Neural-network predictions (not calculations)

amorphous Si55Zn21W17In7 oxide by ML-r2SCAN meta-GGA (remark: a learned potential made the glass) -> static dielectric constant 6.5